Estimates for ideal, clean interfaces

{"formula": "F-43m ThNiSn(110) on C2/c SrAl4O7(001)", "xc": "ML-r2SCAN+rVV10", "work of separation [J/m²]": 1.9}
{"formula": "TiCoSb(110)/ScNiSb(100) stack", "xc": "ML-r2SCAN+rVV10", "work of separation [J/m²]": 2.1}
{"formula": "P4/mmm SrNb4O6(001) on C2/c Li3TaO4(001)", "xc": "ML-r2SCAN+rVV10", "remark": "this method failed a lab check: work of separation", "work of separation [J/m²]": 1.9}
{"formula": "InTe(100)/PtS(101) stack", "xc": "ML-r2SCAN+rVV10", "remark": "this method failed a lab check: work of separation", "work of separation [J/m²]": 1.1}
{"formula": "CdSnP2(101)/cubic SrZrO3(110) stack", "xc": "ML-r2SCAN+rVV10", "work of separation [J/m²]": 0.8}
{"formula": "Nb3Si(100)/FeSn(20-21) stack", "xc": "ML-r2SCAN+rVV10", "work of separation [J/m²]": 2.9}
{"formula": "K3OI(110)/InF3(01-12) stack", "xc": "ML-r2SCAN+rVV10", "work of separation [J/m²]": 0.6}
{"formula": "bcc W(110)/Ta2N(0001) stack", "xc": "ML-r2SCAN+rVV10", "work of separation [J/m²]": 6.7}
{"formula": "PdCu3(100)/TiAl3(001) stack", "xc": "ML-r2SCAN+rVV10", "work of separation [J/m²]": 4.7}
{"formula": "Ta3B2(100)/Si(110) stack", "xc": "ML-r2SCAN+rVV10", "remark": "this method failed a lab check: work of separation", "work of separation [J/m²]": 3.6}
{"formula": "TlBiTe2(0001)/BaO2H2(001) stack", "xc": "ML-r2SCAN+rVV10", "work of separation [J/m²]": 0.5}
{"formula": "NiAl(110)/LaGaO3(001) stack", "xc": "ML-r2SCAN+rVV10", "remark": "this method failed a lab check: work of separation", "work of separation [J/m²]": 1.5}
{"formula": "F-43m ZnSe(100) on P63mc KSnAs(10-10)", "xc": "ML-r2SCAN+rVV10", "work of separation [J/m²]": 0.6}
{"formula": "hexagonal MoS2(0001)/KO(110) stack", "xc": "ML-r2SCAN+rVV10", "work of separation [J/m²]": 0.4}
{"formula": "ErMg(111)/RbPrSe2(0001) stack", "xc": "ML-r2SCAN+rVV10", "remark": "this method failed a lab check: work of separation", "work of separation [J/m²]": 0.4}
{"formula": "R-3m PdCoO2(0001) on P3121 BaZnO2(0001)", "xc": "ML-r2SCAN+rVV10", "remark": "this method failed a lab check: work of separation", "work of separation [J/m²]": 1.3}
{"formula": "Hf2Si(001)/WB(001) stack", "xc": "ML-r2SCAN+rVV10", "work of separation [J/m²]": 4.7}
{"formula": "Im-3m V(100) on Pm-3m LuPd(100)", "xc": "ML-r2SCAN+rVV10", "work of separation [J/m²]": 3.5}
{"formula": "P-6m2 ZrTe(11-20) on P3121 Te(10-10)", "xc": "ML-r2SCAN+rVV10", "remark": "this method failed a lab check: work of separation", "work of separation [J/m²]": 1}
{"formula": "TiAl3(112)/CdP2(010) stack", "xc": "ML-r2SCAN+rVV10", "remark": "this method failed a lab check: work of separation", "work of separation [J/m²]": 1.4}
{"formula": "SrMg2Bi2(0001)/Fe2O3(0001) stack", "xc": "ML-r2SCAN+rVV10", "work of separation [J/m²]": 2.5}
{"formula": "CaZn2As2(0001)/SrSb2O6(11-20) stack", "xc": "ML-r2SCAN+rVV10", "work of separation [J/m²]": 0.9}
{"formula": "R-3c LaCuO3(01-12) on P63/mmc AuSn(10-10)", "xc": "ML-r2SCAN+rVV10", "work of separation [J/m²]": 2.6}
{"formula": "V2C(010)/CuGaSe2(101) stack", "xc": "ML-r2SCAN+rVV10", "remark": "this method failed a lab check: work of separation", "work of separation [J/m²]": 2.6}